Machine-learning estimates, not calculations

ML-hybrid DFT (HSE06) predicts that Pd migration by the interstitial mechanism in GaAs [F-43m] (zinc-blende, charge +1) has a migration barrier of 0.32 eV.

ML-DFT (r2SCAN) gives interstitial Te (Teᵢ) diffusion in InP (q = -2) a migration barrier of 1.07 eV.

ML-predicted hybrid DFT (HSE06) predicts that vacancy-mediated As diffusion on the O sublattice in hexagonal La₂O₃ (q = +1) has a migration barrier of 1.95 eV.

estimated hybrid DFT (HSE06) predicts that interstitial Ru (Ruᵢ) diffusion in θ-Al₂O₃ (q = +4) has a migration barrier of 1.89 eV.